Nb$_6$N$_5$ (C2/m) | ML-r²SCAN+rVV10 | predicted energy gap: 0.00 eV